Estimated by a model fitted to DFT

estimated HSE06 gives As atom at an interstitial site in charge state +5 in Al2O3 (θ-phase) a migration enthalpy of 2.18 eV.
ML-estimated HSE06 gives Bi(i) in charge state 0 in monoclinic HfO2 a long-range migration barrier of 1.93 eV.
ML-estimated HSE06 gives the Re_Si–V_Si complex in the 0 charge state in SiC (4H) a long-range migration barrier of 4.86 eV.
ML-HSE06 predicts that vanadium migration by the interstitial mechanism in ZrO2 [P42/nmc] (tetragonal, charge 0) has a migration barrier of 2.24 eV.